Crystal; Symmetry; Theory; Width of the hyperbolic frequency range [eV]
HgAu3; C2; ML-DFT (r2SCAN); 0.00
Ta2Ru4In3; P-3m1; ML-DFT (r2SCAN); 0.00
In3SbSe2; P-3m1; ML-r2SCAN+rVV10; 0.00
Ba3Co3Al8; Immm; ML-DFT (r2SCAN); 0.00